Estimates, from a fitted model

Columns: ML-estimated elastic constant c44 [GPa]; ML-estimated shear modulus [GPa]; ML-estimated formation enthalpy per atom [eV/atom]; ML-estimated bulk modulus [GPa]
Nb3Cu [Pm-3n], 49.8 68 0.00 190
CsRbCl2, 5.6 8.5 -2.27 17
CsMgSn6Br2F13, 11.1 11.6 -2.39 20
CoSb1.7V0.3O6, 89 86 -1.67 180
DyTlSe2, 26.9 23.8 -1.51 42
Nd0.7AgFe0.3O2, 14.2 33.3 -2.01 120
As2S2O3, 7.3 10.3 -0.87 15
Ca0.012Mg0.068Al2Zn0.74Fe0.18O4, 142 103 -3.06 210
Ge2Se3, 11.6 12.3 -0.34 21
Pt2.9492Al0.9088Te0.071Be0.071 [Fm-3m], 99 81 -0.67 240
F2, 1.66 3.52 -0.22 4.0
CoBi, 74 54 0.10 110
KAs3, 7.8 8.6 -0.25 14
Ca0.94Ce0.06, 13.5 8.8 -0.03 19
CeRh7, 104 93 -0.28 210
Ce17Si4, 25.2 19.4 -0.36 33
Na3ErAs2, 27.2 26.8 -0.86 39
rubidium silver bismuth chloride, 7.9 8.8 -1.48 27
Li0.94Rb0.06F, 43.7 40.2 -3.20 61
Al0.7Ga0.3BiSCl4 [I-4], 9.0 8.4 -1.24 18
CdBrF, 13.1 16.9 -1.73 40
Ni0.6Ce0.4, 29.6 25.0 -0.38 80
manganese disilicide, 117 119 -0.28 150
MoTaV [Im-3m], 56 67 -0.12 230
RbBaF3, 14.0 17.4 -3.64 38
SCl4O12, 5.2 6.6 -0.16 12
Mn2S, 64 55 -0.52 90
Al4Ge3, 37.0 40.4 -0.08 72
ZrHgO3, 43.1 53 -2.42 160
KRbBr2, 4.41 7.1 -2.03 14
Sr3MgNb2CO11, 49.4 56 -3.00 110
SiNiIn, 57 54 -0.28 120